K3Tl3PbBr8 (R-3m) by ML-r2SCAN+rVV10 -> estimated band gap 3.54 eV